These calculated values have been blurred a little, so none is exact.

Here the E_b (energy cost of separating the pair) for neutral defects for a nearest-neighbor N_{As}–Zn_{Ga} pair in ZB gallium arsenide is given by approximate hybrid DFT (HSE06) as 0.47 eV.
Our approximate DFT (r2SCAN) estimate of the energy to transfer the dopant from the GaAs interior to the interface for Cu as an interstitial at the interface of In0.5Ga0.5P on GaAs(001) (0.78×10¹⁴ per cm²) is about -0.26 eV.
Estimated relative energy (N site in bulk-like GaN vs. main interface site) for the AlN/GaN(0001) heterojunction with an interfacial P_N defect (incorporated dose: 2.85x10^14 at/cm2) (approximate hybrid DFT (HSE06)): about 0.00 eV.
The predicted ΔE_c (film relative to the substrate) for Y₃TaO₇(110) [C222₁]/La₂SiO₅(10-1) [P2₁/c], using approximate r2SCAN+rVV10 with HSE06 band edges, is about -1.03 eV.
Checked the approximate hybrid DFT (HSE06) E_b (energy cost of separating the pair) for Al_{Ga}⁰ + Hf_{In}¹⁺ → (Al_{Ga}-Hf_{In})¹⁺ for a nearest-neighbor Al_{Ga}–Hf_{In} pair in IGZO (#10, ordered alloy) and got about -0.10 eV.
The approximate hybrid DFT (HSE06) functional places the metastable donor level (0/1+) below E_c for a nearest-neighbor Si_{Sc}–v_{O} pair in bixbyite scandium oxide at 1.01 eV.
Property: E_b (energy cost of separating the pair) for Fermi level at the host's own trapped hole's level; system: a nearest-neighbor Al_{La}–Ge_{La} pair in hexagonal lanthanum oxide (#164); approximate hybrid DFT (HSE06) value: about -0.90 eV.
According to approximate r2SCAN+rVV10, the work of separation (WoS) for Fm-3m CaSe(100) on Ibam SiSe2(010) equals 0.4 J m-2.
We consider interstitial Si (Siᵢ) diffusion in zinc-blende aluminum arsenide (#216, charge state 0) (remark: At the highest saddle the closed shell isn't the lowest electronic state; If the spin changes on the way, to 2 unpaired electrons, the barrier in r2SCAN could be as low as 0.52 eV), for which the approximate DFT (r2SCAN) three-dimensional migration energy is 0.8 eV.
For interstitial Cu at the Ge/Si₀.₂₅Ge₀.₇₅(001) interface (incorporated dose: 1.59x10^14 at/cm2) (remark: another sort of site lies lower; the alloy is an ordered stand-in), the ΔE_seg (bulk Ge → interface) expected from approximate DFT (r2SCAN) is -0.12 eV.
For the Sb-for-Si substitution at plane 4, site 1 (4-fold coordinated by Si) in a-Mo₀.₃₃Si₀.₆₇-on-Si contact sample 2, the segregation energy ΔE_seg vs. bulk expected from approximate r2SCAN (Ansatz, on VASP's structure, spin orbit: False) is about -0.40 eV.
Within approximate dielectric-dependent hybrid + spin-orbit coupling, the ΔE_c (second layer relative to the first layer) for SrₓPb₁₋ₓZrO₃ (x = 0.5)/PbZrₓSn₁₋ₓO₃ (x = 0.25), (001) orientation, at the in-plane lattice constant of BaSnO₃ (remark: this method failed a lab check: barrier for electrons) comes to about -1.17 eV.
Estimated three-dimensional migration energy for As migration by the vacancy mechanism in SiC (F-43m, 3C, on Si's site, paired with a vacancy of Si, charge +1) (remark: In r2SCAN the search met a form with two or more host atoms on other elements' sites, 2.7 eV under the path's top; The program warned of excitonic_instability at the lowest form or on the highest hop, so an electronic state may not be the lowest; At the highest saddle the closed shell isn't the lowest electronic state; If the spin changes on the way, to 2 unpaired electrons, the barrier in r2SCAN could be as low as 5.59 eV; If the spin changes on the way, to 2 unpaired electrons, the barrier in HSE06 could be as low as 6.25 eV) (approximate DFT (r2SCAN)): 6.0 eV.
In this work, the n-SBH for CuAu₃(111) [Pm-3m] on Hf₂N₂S(0001) [P-3m1] (remark: this method failed a lab check: a barrier's change between two metals on one substrate) at the approximate r2SCAN+rVV10 with HSE06 band edges level is about 0.20 eV.
Next is BP(110) [F-43m]/YPtSb(110) [F-43m], where approximate r2SCAN+rVV10 with HSE06 band edges puts the ΔE_v (film relative to the substrate) at -1.38 eV.
When Bi₄Ge₃O₁₂(100) [I-43d]/AlGa₃N₄(010) [Cm] [wurtzite (11-20)] is treated with approximate r2SCAN+rVV10 with HSE06 band edges, the ΔE_c (film relative to the substrate) is -0.26 eV.
The minimum energy found with respect to the nearest pair for charge +2 and defect–defect distance 4.21 Å that approximate DFT (r2SCAN) assigns to a nearest-neighbor F_{O}–F_{O} pair in rock-salt magnesium oxide is about 0.0 eV.
